trigonal Li₂CeN₂(0001)/rhombohedral CuInO₂(11-20); ML-r2SCAN+rVV10 (remark: this method failed a lab check); work of separation 1.57 J/m²
YTa4C5 in R-3m; ML-r²SCAN; predicted band gap 0.00 eV
BaSiN₂ in Cmce, silicon-site niobium (NbSi); ML-HSE (remark: further charges may be stable); transition level above valence band (+1/0) 2.66 eV
NdY3Ta2Mn6Al5 in P-4m2, (001) surface; ML-r²SCAN; surface energy 1.27 J/m2
Ag₃YTe₃ in R-3; ML-r2SCAN and r2SCAN+rVV10; electronic permittivity 10.2
a-HfO₂ with a CoSi overlayer; ML-r²SCAN (remark: a learned potential made the glass; this method failed a lab check); effective work function 4.10 eV
NpCe₃La₄Br₁₈F₆ in Imm2; ML-G0W0 with spin-orbit coupling; predicted band gap 3.65 eV
orthorhombic Zr₃AlN(021)/orthorhombic Bi₂TeO₆(010); ML-r2SCAN+rVV10 (remark: this method failed a lab check); work of separation 4.92 J/m²
Ge₅As₅Se₉₀ glass; ML-r2SCAN+D3 (remark: a learned potential made the glass); formation energy 0.03 eV/atom
half-Heusler DyNiSb(110)/tetragonal K₂PtCl₄(001); ML-r2SCAN+rVV10 (remark: this method failed a lab check); work of separation 0.64 J/m²
Al₃₁ClO₆₄ in Cm; ML-r²SCAN; predicted band gap 3.57 eV
Bi₂Mg₃O in Cmcm; ML-r2SCAN+rVV10; bulk modulus 52 GPa